Estimates, from a fitted model

# ML-estimated volume per atom [Å³]
CuB4H3N2Cl (space group P21/c) | 11.46
P3Pd | 16.98
RbFeCaP2O8 | 13.65
monoclinic CuSb6Se9 (space group C2/m, #12) | 26.4
AlCoC2Br3F5 | 20.9
Sr3Hg20 | 24.7
Sr13Si6Sn8As22 | 26.8
AgGeBO4 | 11.52
K6Sn2S7 | 30.2
cubic Eu3AgF10 (space group Fm-3m, #225) | 13.75
RbCs2AsSe10 | 32.6
MnLiH4C2ClO6 | 10.92
GePH9C2 | 10.92
Mn5Cu | 13.36
SrZrV2O8 | 14.80
AsH9PtC3Cl2 | 12.38
Mn2Cu5H2N4O18 | 11.28
Sr1.6La0.4IrS4 | 22.5
In0.6Bi0.4Hg7O6H5 | 15.64
Ba5Au2O8 | 17.77
Rb2Na2Gd4Nb2O13 | 15.23
tetragonal Pr3H4S2 (space group I4/mmm, #139) | 16.15
MgAgBi3O6 | 15.34
Hf0.99Pt0.01F4 | 12.02